Estimates, from a fitted model

For each compound: ML-estimated Debye temperature Θ_D [K]; ML-estimated bulk modulus [gigapascals]; ML-estimated thermal conductivity k [W/(m K)]; ML-estimated energy of formation [eV/atom]; ML-estimated highest phonon frequency [cm⁻¹]
palladium carbide Pd₃C: 267 177 18.9 0.04 632
Ba2Na2Ni(SeO)2: 222 44.3 1.36 -1.85 531
BaCo₂ intermetallic: 169 55 8.3 0.14 240
magnesium palladium phosphide Mg₄Pd₇P₆: 273 121 16.8 -0.66 406
HfFeSb: 291 126 10.0 -0.50 247
CuTe₀.₄₈Rh₂Se₃.₅₂: 194 93 1.81 -0.44 258
MoTe₁.₀₈Se₀.₉₂: 231 45.2 14.4 -0.51 332
ruthenium bismuth phosphide RuBi₀.₀₈P₁.₉₂: 589 182 18.3 -0.56 502
Pb₁.₈₈Bi₀.₁₂Pd intermetallic: 157 75 14.2 -0.26 142
B₃GdNi₈: 427 201 21.1 -0.38 556
SrNiBO₄: 431 108 3.37 -2.39 1323
barium silver germanide BaAgGe₃: 279 62 29.7 -0.39 206
Cs2In2Se5: 134 17.2 0.59 -0.98 249
Li2MgSi: 566 41.9 3.78 -0.32 389
MgFe (space group R-3m): 399 74 22.9 0.05 321
potassium silver telluride KAgTe: 172 25.7 1.03 -0.70 144
CsZnFe: 132 17.9 4.70 0.10 248
Ta₀.₇Pd₀.₃ intermetallic: 259 214 20.1 -0.21 219
YB: 434 91 30.0 -0.55 681
Ta2NiSe0.5S4.5: 267 71 2.95 -0.98 420
Ba(ZnAl)2: 311 51 34.6 -0.31 266
Re3Ge6.72Ga0.28: 430 174 12.2 -0.05 285
Cr₁.₆₄Fe₀.₃₆GeC: 491 182 10.1 -0.10 655
tantalum vanadium silicide Ta₂V₃.₃₅Si₀.₆₅ (space group P6₃/mmc, #194): 378 198 11.0 -0.26 420